Properties predicted by machine learning (not calculations).

Crystal & Symmetry & System & Functional & Remark & Result \\
\hline
BaSrGe2O8 & F-43m & - & ML-r²SCAN & - & estimated least direct gap 2.57 eV \\
4H-SiC(0001)/YRh interface & - & - & ML-r2SCAN with HSE06 band edges & this method failed a lab check & hole barrier 1.79 eV \\
hexagonal ordered Mg$_{1.5}$Zn$_{1.5}$Zr & No. 194 & - & ML-r²SCAN & - & resistivity times mean free path along worst axis 27.9 ×10⁻¹⁶ Ω m² \\
cubic CaPd$_{3}$Ga & No. 205 & - & ML-r²SCAN & - & rms Fermi velocity 4.99 ×10⁵ m/s \\
orthorhombic ordered Zn$_{0.5}$Mg$_{0.5}$S & No. 31 & - & ML-r²SCAN & - & isochoric specific heat at 298 K 0.577 J/(g K) \\
cubic Li$_{5}$GaO$_{8}$ & No. 216 & - & ML-r2SCAN+U and HSE06 & - & largest shear thickness coupling k2 2.3 % \\
monoclinic Nb$_{4}$Si$_{3}$ & No. 14 & - & ML-r²SCAN & - & daylight through a 10 nm film 24.0 % \\
Ag(001)/TiN(001) (rock salt structure) & - & - & ML-r2SCAN+rVV10 & this method failed a lab check & contact angle 86 degrees \\
tetragonal La$_{4}$Ag$_{3}$O$_{4}$F$_{4}$ & No. 121 & - & ML-r²SCAN & - & sunlight absorbed by an opaque piece 72.1 % \\
cubic SnCo$_{4}$Pd & No. 216 & - & ML-r²SCAN & - & magnetisation 1.061 T \\
Nb2Pd2Ni3 & C2/m & - & ML-r²SCAN & - & interband ε2 (0.75 eV) 45.0 \\
monoclinic K$_{2}$UO$_{2}$S$_{2}$ & No. 12 & - & ML-r2SCAN+rVV10 & - & formation energy with spin-orbit coupling -2.34 eV/atom \\
La2PtTi & R-3m & - & ML-r2SCAN+rVV10 & - & unscreened plasma energy of free electrons 2.91 eV \\
monoclinic BaLaCdTaO$_{6}$ & No. 7 & - & ML-r2SCAN+U and HSE06 & - & electronic polarisability 17.9 Å³ per formula unit \\
hexagonal Li$_{2}$B$_{10}$H$_{10}$ (lithium closo-decaborate) & No. 181 & T = 300 K & ML-r²SCAN & - & lattice thermal conductivity in 100 nm grains 1.43 W/(m K) \\
orthorhombic Sr$_{3}$Ni$_{2}$La$_{9}$ & No. 71 & - & ML-r²SCAN & - & interband ε2 (5 eV) 3.25 \\
orthorhombic MgOs$_{2}$Mn$_{10}$ & No. 63 & - & ML-r²SCAN & - & resistivity times mean free path along best axis 25.3 ×10⁻¹⁶ Ω m² \\
KNiH3 & P63/mmc & - & ML-r²SCAN & - & hole mass (along c) 0.50 m_e \\
triclinic BaCa$_{2}$Hf$_{3}$Mg$_{2}$S$_{7}$O$_{4}$ & No. 2 & T = 300 K & ML-r²SCAN & - & frequency below which heat is carried (50%) 45.7 cm-1 \\
trigonal Sr$_{3}$Pd$_{2}$Au$_{2}$Zn$_{4}$ & No. 164 & - & ML-r²SCAN & - & permittivity at 633 nm (ε1) -7.7 \\
orthorhombic Y$_{2}$TiP$_{3}$ & No. 62 & - & ML-r²SCAN & - & highest plasma frequency 3.19 eV \\
monoclinic Tl$_{2}$(Ti$_{2}$H$_{2}$O$_{4}$)(Ti$_{2}$O$_{4}$) & No. 12 & - & ML-r2SCAN+SOC & - & conduction spin splitting 0.0 meV \\
hexagonal Ce$_{2}$FeGa$_{3}$ & No. 194 & - & ML-r²SCAN & - & rms Fermi velocity 1.80 ×10⁵ m/s \\
orthorhombic TmAsTe & No. 62 & - & ML-HSE06 & 4f levels left out & estimated least direct gap with spin-orbit coupling 0.38 eV \\